Within ML-r2SCAN+rVV10, monolayer Bi2Se3 on Co(0001) is found to have a unrelaxed work of separation of 1.94 J/m².

Within ML-DFT-r2SCAN, LaPtIn$_{3}$ (I4mm) is found to have a shear modulus of 27.4 GPa.

CuCoSnTe$_{4}$ (I-4) was studied in ML-DFT-HSE06, where its predicted band gap equals 0.83 eV.

a-SiO$_{2}$–Al$_{2}$O$_{3}$–Y$_{2}$O$_{3}$ (57.1 mol% SiO$_{2}$, 21.4 mol% Al$_{2}$O$_{3}$, 21.4 mol% Y$_{2}$O$_{3}$) was studied in ML-DFT-HSE06 (remark: a learned potential made the glass), where its predicted gap with tail states equals 5.66 eV.

a Mg/3C-SiC(110) Schottky junction was studied in ML-DFT-r2SCAN, where its interface energy equals 1.70 J/m².

Within ML-DFT-HSE06, a (011)-oriented surface of GaO$_{3}$ (Aea2) (from the bulk band edges) is found to have an ionization energy of 7.91 eV.

A neutral vacancy on the Fe sublattice (VFe) in SrBiFeTiO$_{6}$ (R3) (μ_Fe at the Fe-rich limit) was studied in ML-DFT-r2SCAN, where its formation energy equals 6.41 eV.

a-Y$_{2}$O$_{3}$–SiO$_{2}$–MgO–La$_{2}$O$_{3}$ (26.3 mol% Y$_{2}$O$_{3}$, 39.5 mol% SiO$_{2}$, 28.9 mol% MgO, 5.3 mol% La$_{2}$O$_{3}$) was studied in ML-DFT-HSE06 (remark: a learned potential made the glass), where its predicted gap with tail states equals 5.42 eV.